Output of a DFT surrogate for known or invented materials (not simulated directly).

compound, space group, system, functional, remark, result
LaYCdSe4, Imma, "neutral Cd vacancy, Cd-rich", ML-r²SCAN+rVV10, -, E_form 3.6 eV
amorphous Ge51Si9Bi22Se18, -, -, ML-r²SCAN+rVV10, a learned potential made the glass, density (d) 5.6 g/cc